Surrogate-model predictions

{"formula": "HfO2", "case": "W in interstitial configuration, q = +3, monoclinic", "xc": "ML-HSE06", "kinetic barrier to long-range diffusion [eV]": 2.88}
{"formula": "θ-Al2O3", "sg": "C2/m", "case": "nearest-neighbor pair of a nitrogen atom at an interstitial site and gallium in place of one aluminum atom", "xc": "estimated HSE06", "complex binding energy with E_F at the valence band's top [eV]": -0.01}
{"formula": "4H-SiC", "case": "vacancy-assisted O on Si sites (with V_Si) [-2]", "xc": "surrogate r2SCAN", "activation energy for migration [eV]": 6.04}
{"formula": "β-Si3N4", "case": "Be_Si substitution paired with P at a Si site", "xc": "ML-predicted HSE06", "remark": "shallow levels aren't counted", "CBM-referenced depth of ε(+1/0) [eV]": 5.72}